Machine-learning estimates for materials that may not exist.

Calculations on nitrogen incorporated on the selenium sublattice in tetragonal ordered ZnSe0.5S0.5 (P-4m2) with ML-r²SCAN with HSE06 band edges (remark: further charges may be stable) yield a (-/0) charge transition level above the VBM of 0.12 eV.
With ML-DD-RSH-CAM, we obtain for N on S's site in GeCuAl2S4 (C2) (remark: further charges may be stable) a (-/0) charge transition level above the VBM of 0.87 eV.
With ML-r²SCAN+rVV10 with HSE06 band edges, we obtain for magnesium incorporated on the aluminum sublattice in monoclinic Sr3Al2As4 (C2/c) (remark: further charges may be stable) a (-/0) charge transition level above the VBM of 0.03 eV.
Calculations on magnesium incorporated on the scandium sublattice in cubic ScN (Fm-3m) with ML-r²SCAN with HSE06 band edges (remark: further charges may be stable) yield a (-/0) charge transition level above the VBM of 0.00 eV.
With ML-DD-RSH-CAM, we obtain for iodine incorporated on the selenium sublattice in orthorhombic K2Se3 (Pnma) (remark: further charges may be stable) a (-/0) charge transition level above the VBM of 1.45 eV.
With ML-r²SCAN+rVV10 with HSE06 band edges, we obtain for Li on Mg's site in Mg2BrCl3 (R-3m) (remark: further charges may be stable) a (-/0) charge transition level above the VBM of 1.56 eV.
With ML-r²SCAN with HSE06 band edges, we obtain for magnesium incorporated on the yttrium sublattice in tetragonal YPO4 (I41/amd) (remark: further charges may be stable) a (-/0) charge transition level above the VBM of 1.32 eV.
Calculations on gold incorporated on the radium sublattice in triclinic RaSi7P10 (P1) with ML-r²SCAN+rVV10 with HSE06 band edges (remark: further charges may be stable) yield a (-/0) charge transition level above the VBM of 0.65 eV.